Estimated by a model fitted to DFT

Q: What does ML-r2SCAN+rVV10 give for a film of IrO2 (100) on Al (110)?
A: The work of separation W_sep is 4.54 J m-2.

Q: What does ML-r2SCAN+rVV10 give for Fm-3m Ca(100) on Fm-3m LaN(100) (remark: this method failed a lab check: work of separation)?
A: The work of separation W_sep is 1.29 J m-2.

Q: What does ML-r2SCAN+rVV10 give for a film of Y5Ge3 (10-10) on In (110)?
A: The work of separation W_sep is 2.08 J m-2.

Task: estimate the ML-r2SCAN+rVV10 result for a film of Bi2MgO6 (101) on SrZnO2 (001).
Answer: work of separation W_sep 1.81 J m-2

Q: What does ML-r2SCAN+rVV10 give for the Li (110)–rock salt-type TaN (001) interface (remark: this method has passed no lab check, and failed one on pairs that react)?
A: The work of separation W_sep is 1.73 J m-2.

Task: estimate the ML-r2SCAN+rVV10 result for a film of Pt (111) on PrPt2 (110).
Answer: work of separation W_sep 3.71 J m-2

Q: What does ML-r2SCAN+rVV10 give for a film of LaGa2 (0001) on Pd2B (101)?
A: The work of separation W_sep is 2.96 J m-2.

Task: estimate the ML-r2SCAN+rVV10 result for P-6m2 ZrTe(10-11) on Ibam SiS2(010) (remark: this method failed a lab check: work of separation).
Answer: work of separation W_sep 0.96 J m-2

Task: estimate the ML-r2SCAN+rVV10 result for a film of SrMoO4 (001) on CuRhO2 (01-12).
Answer: work of separation W_sep 0.86 J m-2

Task: estimate the ML-r2SCAN+rVV10 result for a film of Ag (111) on SiO2 (100) [I-42d] (remark: this method failed a lab check: work of separation).
Answer: work of separation W_sep 1.42 J m-2

Task: estimate the ML-r2SCAN+rVV10 result for a film of IrGe (001) on RuAl (110).
Answer: work of separation W_sep 3.34 J m-2

Q: What does ML-r2SCAN+rVV10 give for a film of Ir (100) on PtAl (110)?
A: The work of separation W_sep is 4.48 J m-2.

Q: What does ML-r2SCAN+rVV10 give for a film of V3Sb (100) on TiGa3 (001)?
A: The work of separation W_sep is 3.18 J m-2.

Q: What does ML-r2SCAN+rVV10 give for a film of Ir (110) on NiSi2 (111)?
A: The work of separation W_sep is 4.43 J m-2.

Task: estimate the ML-r2SCAN+rVV10 result for a film of YCu5 (0001) on FeAs2 (010) (remark: this method failed a lab check: work of separation).
Answer: work of separation W_sep 2.47 J m-2

Q: What does ML-r2SCAN+rVV10 give for a film of RuB2 (001) on BaZnO2 (10-10) (remark: this method failed a lab check: work of separation)?
A: The work of separation W_sep is 2.07 J m-2.

Task: estimate the ML-r2SCAN+rVV10 result for a film of Pd3Sn (111) on ThP (100).
Answer: work of separation W_sep 2.25 J m-2

Task: estimate the ML-r2SCAN+rVV10 result for a film of SrCaGe (001) on Sr2Sn (100).
Answer: work of separation W_sep 0.79 J m-2

Task: estimate the ML-r2SCAN+rVV10 result for Pm-3m BaNbO3(110) on Pnma CaZrO3(100) (remark: this method failed a lab check: work of separation).
Answer: work of separation W_sep 2.97 J m-2

Q: What does ML-r2SCAN+rVV10 give for a film of TaAs (103) on TaSi2 (10-10)?
A: The work of separation W_sep is 2.48 J m-2.

Task: estimate the ML-r2SCAN+rVV10 result for a film of Y2C (0001) on CaMg2Bi2 (0001) (remark: this method failed a lab check: work of separation).
Answer: work of separation W_sep 1.35 J m-2

Q: What does ML-r2SCAN+rVV10 give for Pm-3m YPt3(111) on R-3 CaPtF6(01-12) (remark: this method failed a lab check: work of separation)?
A: The work of separation W_sep is 1.24 J m-2.

Q: What does ML-r2SCAN+rVV10 give for a film of Pd7Se2 (100) on NdCd (111)?
A: The work of separation W_sep is 3.69 J m-2.

Task: estimate the ML-r2SCAN+rVV10 result for P63/mmc PtSn(10-10) on Pnma IrSi(101).
Answer: work of separation W_sep 2.16 J m-2

Q: What does ML-r2SCAN+rVV10 give for the Ni (111)–Ca-terminated CaZrO3 (010) interface (remark: this method failed a lab check: a work of adhesion's change between two substrates)?
A: The work of separation W_sep is 1.42 J m-2.

Q: What does ML-r2SCAN+rVV10 give for I4/mmm WSi2(001) on Pm-3m LaPd3(100)?
A: The work of separation W_sep is 4.1 J m-2.

Q: What does ML-r2SCAN+rVV10 give for a film of SrNbO3 (101) on Ag (100)?
A: The work of separation W_sep is 1.38 J m-2.

Task: estimate the ML-r2SCAN+rVV10 result for a film of YbPd (110) on CuS (0001).
Answer: work of separation W_sep 2.47 J m-2

Q: What does ML-r2SCAN+rVV10 give for a film of W5Si3 (101) on LiI (110) (remark: this method failed a lab check: work of separation)?
A: The work of separation W_sep is 0.7 J m-2.

Task: estimate the ML-r2SCAN+rVV10 result for the Pb (001)–CaO (001) interface (remark: this method failed a lab check: a work of adhesion's change between two substrates).
Answer: work of separation W_sep 0.43 J m-2

Task: estimate the ML-r2SCAN+rVV10 result for a film of Pt2Si3 (0001) on Ta5Si3 (110).
Answer: work of separation W_sep 3.64 J m-2

Q: What does ML-r2SCAN+rVV10 give for a film of LaSb (100) on YRh2 (111)?
A: The work of separation W_sep is 2 J m-2.